Compound & Symmetry & Case & Functional & Remark & Result \\
\hline
tetragonal MgGeP$_2$ (magnesium germanium diphosphide) & I$\bar{4}$2d, no. 122 & interstitial Mg ($\mathrm{Mg_{i}}$) diffusion, ion charge: 2, path: the easiest & ML-HSE06 on a learned potential's paths & - & migration barrier 0.45 eV \\
AgAlMo2O8 & No. 2 & - & ML-HSEsol & - & energy of formation -2.02 eV per atom \\
Pb$_3$W on an a-Al$_2$O$_3$ substrate, with 7 interfacial O atoms per nm² & - & - & ML-r²SCAN & a learned potential made the glass & unrelaxed work of separation 1.93 J/m² \\
monoclinic Ga$_2$MoO$_6$ & P2$_1$/c, no. 14 & - & ML-r²SCAN & - & mean electron mass 1.23 electron masses \\
Ru2Ag5 & P4/mbm & - & ML-r²SCAN & - & energy of formation 0.18 eV per atom \\
(10$\bar{1}$0) trigonal CoLaSn$_2$ surface & P$\bar{3}$m1, no. 164 & - & ML-RPBE & - & adsorption energy of O by RPBE -1.04 eV \\
(021) orthorhombic Pd$_4$Zn$_5$Sb surface & Cmmm, no. 65 & - & ML-r²SCAN & - & surface energy 0.89 J/m² \\
(010) monoclinic CsGaSe$_6$ surface & Cm, no. 8 & from the bulk band edges & ML-HSE & - & ionization potential 5.48 eV \\
CdSiTe3 & P-1 & (001) surface & ML-r2SCAN+rVV10 & - & ionization potential 5.42 eV \\
tetragonal Li$_2$CaSiS$_4$ & I$\bar{4}$2m, no. 121 & neutral S vacancy, sulfur-rich environment & ML-r2SCAN+rVV10 & - & defect formation energy 3.45 eV \\
tetragonal BAlP$_2$ & I$\bar{4}$2d, no. 122 & interstitial Al ($\mathrm{Al_{i}}$) diffusion, ion charge: 3, path: the easiest & ML-HSE06 on a learned potential's paths & - & migration barrier 1.04 eV \\
tetragonal TaAs (001) deposited on hexagonal Si$_3$N$_4$ (10$\bar{1}$0) & - & - & ML-r2SCAN+rVV10 with HSE06 band edges & this method failed a lab check & electron barrier 3.37 eV \\